Within ML-r2SCAN+rVV10, Be(0001) on Ta2C(01−11) (anti-CdI2 structure) (remark: this method failed a lab check) is found to have an interfacial work of separation of 3.43 J/m2. a Ga(010) coating on Hf-terminated orthorhombic perovskite-structured SrHfO$_3$(010) was studied in ML-r2SCAN+rVV10 with HSE06 band edges, where its Schottky barrier to the conduction band equals 2.36 eV. Within ML-HSE06, NaGaCr$_2$O$_4$ (P$\bar{3}$m1, #164) is found to have a predicted bandgap of 2.55 eV. CsTl$_2$ZnF$_5$ (I4/mcm, #140) was studied in ML-r²SCAN, where its m$_e$* equals 0.65 m_0. Within ML-r²SCAN, the (103) surface of Mo5ScP (P4/mmm) is found to have a surface formation energy of 2.27 J/m2. Within ML-r²SCAN, crystalline W3VC4 on amorphous Al2O3 with 7 O/nm² between them (remark: a learned potential made the glass) is found to have a work of adhesion W$_{ad}$ for rigid separation of 1.75 J/m2. MnFe$_4$Ge(010) (Cmmm, #65) was studied in ML-LDA, where its surface formation energy equals 2.40 J/m2. CuNb$_3$F$_{18}$ (R$\bar{3}$, #148) (300 K) was studied in ML-r2SCAN+rVV10, where its monoisotopic lattice thermal conductivity equals 1.25 W m⁻¹ K⁻¹. Tm$_3$As$_2$S$_3$ (I4/mmm, #139) was studied in ML-r²SCAN (remark: 4f levels left out), where its predicted bandgap equals 0.00 eV. P-3m1 SiTe2(01-11) on C2/m Ga2O3(100) was studied in ML-r2SCAN+rVV10 with HSE06 band edges (remark: this method failed a lab check), where its Schottky barrier to the conduction band equals 1.10 eV. YSiTe$_2$ (Cm, #8) was studied in ML-HSE06, where its predicted bandgap equals 0.14 eV. YZr$_6$NbN$_8$ (Fm$\bar{3}$m, #225) was studied in ML-r²SCAN, where its shear modulus G equals 157 GPa. Within ML-r2SCAN with HSE06 band edges, the K_Ba defect in barium hexafluorostannate (BaSnF6) (No. 148) (remark: further charges may be stable) is found to have a (-/0) acceptor level above the valence band of 2.16 eV. La$_4$Hg$_8$Pt$_3$Pb (I$\bar{4}$3d, #220) was studied in ML-r2SCAN+rVV10, where its predicted bandgap equals 0.00 eV. Within ML-r²SCAN, Au at infinite dilution in Pd (Fm$\bar{3}$m, #225) is found to have an impurity solution energy relative to its pure element of -0.13 eV. Within ML-r2SCAN+rVV10, CuMgCdInSe$_4$(100) (I$\bar{4}$, #82) is found to have a surface formation energy of 0.73 J/m2.